Sc₃CoC₄ on an AlAs(001) substrate
functional: ML-r2SCAN with HSE06 band edges
remark: this method failed a lab check
electron injection barrier: 0.56 eV

Zr5Ge3 on BeTe(001)
functional: ML-r2SCAN with HSE06 band edges
remark: this method failed a lab check
electron injection barrier: 1.63 eV

Hf₅Ge₃ on a β-Ga₂O₃(100) substrate
functional: ML-r2SCAN with HSE06 band edges
remark: this method failed a lab check
electron injection barrier: 0.12 eV

Zr₂Rh on an α-Ga₂O₃(0001) substrate
functional: ML-r2SCAN with HSE06 band edges
remark: this method failed a lab check
electron injection barrier: 0.02 eV

HfC on a Ge(110) substrate
functional: ML-r2SCAN with HSE06 band edges
remark: this method failed a lab check
electron injection barrier: 0.47 eV

Nb₃Au on an AlGaN₂(0001) substrate
functional: ML-r2SCAN with HSE06 band edges
remark: this method failed a lab check
electron injection barrier: 1.03 eV

AuIn₂ on a GaN(0001̄) substrate
functional: ML-r2SCAN with HSE06 band edges
remark: this method failed a lab check
electron injection barrier: 1.82 eV

Hf2Cu on GaN(10-10)
functional: ML-r2SCAN with HSE06 band edges
remark: this method failed a lab check
electron injection barrier: 0.62 eV

Zr₃Au on a GaAs(001) substrate
functional: ML-r2SCAN with HSE06 band edges
remark: this method failed a lab check
electron injection barrier: 0.43 eV

IrGa on GaAs(110)
functional: ML-r2SCAN with HSE06 band edges
remark: this method failed a lab check
electron injection barrier: 0.64 eV

MoNi₃ on a Si(111) substrate
functional: ML-r2SCAN with HSE06 band edges
remark: this method failed a lab check
electron injection barrier: 0.55 eV

ZrIr₃ on a CdS(0001) substrate
functional: ML-r2SCAN with HSE06 band edges
remark: this method failed a lab check
electron injection barrier: -0.21 eV